Machine-learning estimates, not calculations

formula, case, functional, remark, trap level E_t − E_v (+2/+4) [eV]
4H-SiC, complex of a F-for-C substitution and a Ta-for-C substitution, ML-predicted HSE06, shallow levels aren't counted, 0.35